Estimated by a model fitted to DFT

When Ta hopping between interstitial positions in ZrO2 in #137 (tetragonal, 2+ charge state) is calculated with ML-estimated DFT-HSE06, the migration barrier is 2.06 eV.
When the Se-C pair (Se_{W}–C_{i}) in 2H-WSe2 in #194 is calculated with ML-predicted DFT-HSE06 (remark: shallow levels aren't counted), the transition level above valence band (+2/+1) is 0.16 eV.